Estimated by a model fitted to DFT

[ML-predicted HSE06] hexagonal lanthanum sesquioxide, Y–Mg defect pair (YLa–MgLa) (remark: shallow levels aren't counted): transition level above valence band (+1/-1) = 0.82 eV
[ML-estimated HSE06] cubic boron nitride, Zn on the B site adjacent to Ge on the B site: binding energy (positive if they attract) (Fermi level at the valence band's top) = -0.01 eV
[estimated r²SCAN] rock salt magnesium monoxide (space group Fm3̄m, No. 225), diffusion of Mg-site Na via Mg vacancies, q = -3: migration barrier = 2.04 eV
[estimated HSE06] cubic yttrium sesquioxide, vacancy–Ga defect pair (VO–GaY) (remark: shallow levels aren't counted): transition level above valence band (-1/-2) = 5.1 eV
[surrogate HSE06] monoclinic gallium sesquioxide, Ta–Hf defect pair (TaGa–HfGa): binding energy (positive if they attract) (between neutral defects) = 0.17 eV
[ML-estimated r²SCAN] zinc blende gallium monophosphide (space group F4̄3m, No. 216), Pd hopping between interstitial positions, q = +1: migration barrier = 0.37 eV
[surrogate r²SCAN] 4H-carborundum (space group P6₃mc, No. 186), diffusion of C-site H via C vacancies, q = -2: migration barrier = 3.22 eV
[ML-HSE06] wurtzite aluminium nitride (space group P6₃mc, No. 186), N–As defect pair (Nᵢ–As_N): binding energy (positive if they attract) (between neutral defects) = 0.61 eV
[estimated HSE06] ceria (CeO2) (space group Fm-3m), Be on Ce's site next to C on O's site: binding energy (positive if they attract) (Be_Ce(0) + C_O(+6) → Be_Ce–C_O(+6)) = 2.66 eV
[surrogate HSE06] alpha-tin(II) oxide (space group P4/nmm, No. 129), Cl–Ga defect pair (Clᵢ–Ga_Sn): binding energy (positive if they attract) (Ga_Sn(0) + Cl_i(+1) → Ga_Sn–Cl_i(+1)) = 0.54 eV
[estimated r²SCAN] ZrO2 (space group P21/c), Na migration by the interstitial mechanism, monoclinic, charge +1: migration barrier = 2.03 eV
[surrogate HSE06] monoclinic hafnium(IV) oxide, K–Ba defect pair (Kᵢ–Ba_Hf): binding energy (positive if they attract) (Ba_Hf(0) + K_i(+1) → Ba_Hf–K_i(+1)) = 0.43 eV
[ML-estimated HSE06] alpha-quartz silicon(IV) oxide (space group P3₂21, No. 154), O–Na defect pair (Oᵢ–Na_Si): binding energy (positive if they attract) (between neutral defects) = 3.17 eV
[ML-estimated HSE06] 2H-MoS2 (space group P63/mmc), Lu on Mo's site next to Re on Mo's site: binding energy (positive if they attract) (Fermi level at mid-gap) = 0.43 eV
[ML-HSE06] wurtzite zinc monoxide, vacancy–Ag defect pair (VO–AgZn): binding energy (positive if they attract) (Ag_Zn(-1) + v_O(+2) → Ag_Zn–v_O(+1)) = 1.71 eV
[ML-estimated HSE06] 2H-WSe2 (space group P63/mmc), Fe on W's site next to Ti on W's site: binding energy (positive if they attract) (Fe_W(0) + Ti_W(-1) → Fe_W–Ti_W(-1)) = 0.05 eV
[estimated HSE06] beta-trisilicon tetranitride, Zr–Nb defect pair (ZrSi–NbSi): binding energy (positive if they attract) (Nb_Si(0) + Zr_Si(0) → Nb_Si–Zr_Si(0)) = 0.41 eV
[ML-predicted HSE06] sinoite (disilicon dinitride oxide), Cl–vacancy defect pair (Clᵢ–V_N) (remark: shallow levels aren't counted): transition level above valence band (-1/-2) = 4.87 eV
[estimated HSE06] antiferrodistortive strontium titanium trioxide, Ta–Sc defect pair (TaSr–ScSr) (remark: shallow levels aren't counted): transition level above valence band (+3/+2) = 3.06 eV
[ML-predicted HSE06] zinc blende indium monophosphide (space group F4̄3m, No. 216), Sb–C defect pair (SbIn–CP): binding energy (positive if they attract) (C_P(-1) + Sb_In(+1) → C_P–Sb_In(0)) = 0.56 eV
[ML-estimated HSE06] HfZrO4 (space group Pc), Cd on Zr's site next to interstitial Cr, an ordered alloy (remark: shallow levels aren't counted): transition level below conduction band (-1/-2) = 1.39 eV
[estimated HSE06] fluorite calcium difluoride, Ge–Al defect pair (GeCa–AlCa): binding energy (positive if they attract) (Al_Ca(-1) + Ge_Ca(-2) → Al_Ca–Ge_Ca(-3)) = 0.96 eV
[ML-HSE06] rutile germanium(IV) oxide, vacancy–S defect pair (VGe–SO): binding energy (positive if they attract) (S_O(+4) + v_Ge(0) → S_O–v_Ge(+4)) = 7.33 eV
[estimated HSE06] HfSiO4 (space group I41/amd), C on Hf's site next to interstitial Cl: binding energy (positive if they attract) (between neutral defects) = 2.57 eV
[ML-predicted HSE06] rutile tin(IV) oxide, H–Mo defect pair (Hᵢ–Mo_Sn) (remark: shallow levels aren't counted): transition level above valence band (+3/+2) = 1.72 eV
[ML-estimated r²SCAN] zinc blende aluminium arsenide (space group F4̄3m, No. 216), Sb hopping between interstitial positions, q = -1: migration barrier = 0.89 eV
[ML-estimated HSE06] C (space group Fd-3m), Sn on C's site next to interstitial Mn (remark: shallow levels aren't counted): transition level above valence band (+2/+1) = 1.76 eV
[ML-estimated HSE06] alpha-gallium mononitride, Mo–Li defect pair (MoGa–LiGa) (remark: shallow levels aren't counted): transition level above valence band (+2/+1) = 0.26 eV
[ML-estimated HSE06] diamond cubic elemental silicon (space group Fd3̄m, No. 227), Pd–vacancy pair (VSi–PdSi): binding energy (positive if they attract) (between neutral defects) = 2.36 eV
[surrogate HSE06] α-aluminum(III) oxide (space group R3̄c, No. 167), N–Li defect pair (NO–LiAl): binding energy (positive if they attract) (Li_Al(0) + N_O(+3) → Li_Al–N_O(+3)) = 3.85 eV
[ML-HSE06] alpha-germanium, O–Zn defect pair (Oᵢ–Zn_Ge): binding energy (positive if they attract) (Zn_Ge(-2) + O_i(0) + h⁺ → Zn_Ge–O_i(-1)) = 0.13 eV
[surrogate HSE06] zinc-blende CdTe (space group F-43m), Se on Te's site next to interstitial C: binding energy (positive if they attract) (Se_Te(0) + C_i(0) → Se_Te–C_i(0)) = 0.38 eV